# Properties predicted by machine learning for materials that may not exist (not simulated directly)

| Crystal | Space group | Case | Method | Remark | Result |
|---|---|---|---|---|---|
| BiNiVO6 | P42nm | at 300 K | ML-r²SCAN+U | - | κL,c 7 W/m·K |
| CuGeMnS | I-4 | - | ML-r²SCAN | - | B/G ratio 3.6 |
| MgNiO2 | P21/c | interstitial Mg | ML-r²SCAN with HSE06 band edges | further charges may be stable | (+1/0) level's depth below the conduction band minimum 1.0 eV |
| Mg6Au2Y | P6/mmm | - | ML-r²SCAN | - | 633 nm reflectance 70 % |
| Rh2CoS4 | C2/m | - | ML-r²SCAN+rVV10 | - | Im ε_inter at ħω = 1.25 eV 21 |
| BaSrErCu3As4 | P42/mmc | - | ML-r²SCAN | - | B/G ratio 1.9 |
| SnPd2ScLaTe | P-4m2 | - | ML-r²SCAN | - | rms band velocity at the Fermi level 2.8 ×10⁵ m/s |
| SrCaZr2MnO8 | Pccm | - | ML-r²SCAN+U | - | vibrational contribution to the free energy at 200 K 53 meV per atom |
| Ti6Hf2N7 | I4mm | - | ML-r²SCAN | - | net magnetization 0.00 μB/atom |
| Hf6Sn2As | P4/mnc | - | ML-r²SCAN | - | ρ·λ 30 ×10⁻¹⁶ Ω m² |
| Li14Ho13F53 | P1 | - | ML-r²SCAN0, of the electrons alone, at long wavelengths | - | RI 1.48 |
| Cs2TeBr2H4 | I4/m | - | ML-r²SCAN+rVV10 | - | formation energy with SOC -0.8 eV atom⁻¹ |